These calculated values have been blurred a little, so none is exact.

The approximate r2SCAN+rVV10 with HSE06 band edges number for the conduction band step from GeI2 to HgI2 of a vertical HgI2/GeI2 heterostructure of monolayers is about -0.80 eV.
System: the Ga-doped a-Ti0.33(Si,Ge)0.67/Si0.5Ge0.5 contact (sample 4, dopant on Ge site 4 in plane 1, next to 2 Ti, 1 Ge and 2 Si); functional: approximate r2SCAN (VASP, relaxed); segregation energy relative to the bulk: about -0.2 eV.
The approximate r2SCAN functional places the metastable (+/2+) double donor level above the valence band for C on N's site next to Zn on Ga's site in wurtzite GaN (P63mc) at 0.48 eV.
The approximate HSE06 number for the (2-/2+) transition level above the valence band of C on As's site next to C on As's site in CuAu-I ordered InGaAs2 (P-4m2, an ordered alloy) is about 0.07 eV.
Approximate HSE06 puts the pairing energy for neutral defects (energy cost of separating the pair) for the complex formed by a Sb-on-Si substitution and a B-on-Ge substitution in zinc-blende SiGe (ordered alloy phase) at about 1.56 eV.
Estimated pairing energy for neutral defects (energy cost of separating the pair) for the complex formed by a Si-on-Hf substitution and a Ba-on-Hf substitution in monoclinic HfO2 (P2_1/c) (remark: the host may rearrange around Ba_Hf–Si_Hf(0); the host may rearrange around Ba_Hf(0)) (approximate HSE06): about 2.6 eV.
Approximate r2SCAN predicts the lowest obtained energy ΔE_min at 4.57 Å defect spacing and charge 0, measured from the closest-pair configuration for the complex formed by a Na-on-Zn substitution and a Cl-on-O substitution in wurtzite ZnO (P6_3mc) to be about 0.4 eV.
This section concerns P on C's site next to Sc on Si's site in 4H-SiC (P63mc), whose pairing energy for Fermi energy at mid-gap (energy cost of separating the pair) in approximate HSE06 is about 0.4 eV.
Evaluating the valence band step from BiBrTe to HfSe2 for BiBrTe on HfSe2 (remark: this method failed a lab check: barrier for holes) with approximate r2SCAN+rVV10 with HSE06 band edges gives about 0.1 eV.
Within the approximate HSE06 approximation, the impurity segregation energy (interface minus bulk Al0.25Ga0.75As) for the chlorine interstitial at the interface between Al0.25Ga0.75As and the GaAs(001) substrate (1.56×10¹⁴ atoms/cm²) takes the value about 0.0 eV.
We consider the complex formed by F in an interstitial position and a missing Ga atom in hexagonal GaN (remark: v_Ga–F_i(-4) may not be converged; v_Ga–F_i can rearrange into a lower defect), for which the approximate HSE06 metastable (4-/3-) transition level below the conduction band is about 0.3 eV.
